A fitted model's guesses for materials that may not exist (not calculations)

compound & space group & method & result \\
\hline
Te$_{6}$GaAl & P4/mmm & ML-DFT (r2SCAN) & minimum plasma energy ħω_p 1.97 eV \\
IrSn$_{6}$P$_{2}$ & P$\bar{6}$2m & ML-r²SCAN+rVV10 & average interband dielectric loss factor ε″ over the 800–2500 nm band 45.5 \\